ML estimates (not calculations).

Ag1 Cr2 F12 (space group P-1) / ML-r2SCAN+rVV10 / me*: 11.7 m₀
Cl3 F1 Mn1 Rb2 (space group Immm) / ML-r2SCAN+U+rVV10 / me*: 0.55 m₀
Ac6 Ag3 Li3 O4 S8 (space group P4/mmm) / ML-r2SCAN meta-GGA / me*: 0.48 m₀
C4H12Cl2O10Te2V2 (space group P2_1/c) / ML-r2SCAN+rVV10 / me*: 14.4 m₀